Estimates, from a fitted model

# ML-estimated bulk modulus [gigapascals]; ML-estimated shear modulus [GPa]
Mn0.92Fe0.08CoSi (space group P63/mmc) 153 90
CaBaFe4As13 102 66
Ca2B 33.4 15
Be4Se2S7(SH)2 25.5 16
YScS 81 46
Li3H6B 19.7 16
Ba0.92Ni4Sb5.77Sn6.23 85 44
CCl2 8.4 4.6
BaO3 60 25
FeP3H6I6 12.9 7.2
Ge0.98In0.02Te 36.3 20
CdTe2Mn0.15Ni0.85 44.8 17
GdGeS2C (space group No. 63) 57 29
YbCu2Sb2 74 27
OGa12 60 27
Li0.1Ni0.9O 180 90
BaSr3Nb2O9 86 47
FeSi(OH)6 68 34
Ge0.44Si0.56O2 (space group P3221) 43.5 36
Zn0.78Pt0.22Se 66 26
Y2Cr2C3 155 72
Sr0.4La0.6 18.4 10
Hf0.7Zr0.3 103 48
MgBe2SO6 87 53
CuZnS2 80 25
Hf0.6Y0.4O1.943 174 100
S4TmV 58 23
GeCl2 (space group Pbam) 17.8 9
Y8Ni5 58 18
Be3Al2Tl2Ge6O19 90 46
MgTiS3 (space group No. 148) 71 36
TlPrTe1.8N0.2 (space group No. 166) 30.8 18